YC2/c-BN (110) was studied in ML-r2SCAN with HSE06 band edges (remark: this method failed a lab check), where its E_c − E_F at the interface equals 2.17 eV.

Pt2Ga3/InP (110) was studied in ML-r2SCAN with HSE06 band edges (remark: this method failed a lab check), where its E_c − E_F at the interface equals 0.39 eV.

RhGa/BAs (110) was studied in ML-r2SCAN with HSE06 band edges (remark: this method failed a lab check), where its E_c − E_F at the interface equals 1.51 eV.

TiCu on O-terminated diamond(001) was studied in ML-r2SCAN with HSE06 band edges (remark: this method failed a lab check), where its E_c − E_F at the interface equals 2.93 eV.

Y3Si5/AlN (10-10) was studied in ML-r2SCAN with HSE06 band edges (remark: this method failed a lab check), where its E_c − E_F at the interface equals 2.32 eV.

TiIr/ZnTe (001) was studied in ML-r2SCAN with HSE06 band edges (remark: this method failed a lab check), where its E_c − E_F at the interface equals 1.22 eV.

Within ML-r2SCAN with HSE06 band edges, MgB2/ZnO (0001) (remark: this method failed a lab check) is found to have an E_c − E_F at the interface of -0.55 eV.

Mo3Si on AlGaN2(000-1) was studied in ML-r2SCAN with HSE06 band edges (remark: this method failed a lab check), where its E_c − E_F at the interface equals 1.54 eV.